Within an ML model of the study of adsorption in HSE06+D4 (starting from r2SCAN's structures), the (110) surface of Ba6Te5S [C2/m] is found to have a Cl adsorption energy (HSE06+D4) of -0.8 eV.

Within an ML model of the study of adsorption in HSE06+D4 (starting from r2SCAN's structures), a (001) slab of strontium magnesium oxide SrMg₂O₃ [Immm, #71] is found to have a F adsorption energy (HSE06+D4) of 0.7 eV.

A (001) slab of praseodymium orthoaluminate (PrAlO₃) [Pnma, #62] was studied in an ML model of the study of adsorption in HSE06 (starting from r2SCAN's structures), where its H adsorption energy (HSE06) equals 0.9 eV.

A (101) slab of plutonium nickel germanide PuNi₂Ge₂ [I4/mmm, #139] was studied in ML-r2SCAN meta-GGA, where its energy of hydrogen adsorption with the regularized-restored SCAN (r²SCAN) functional equals -0.4 eV.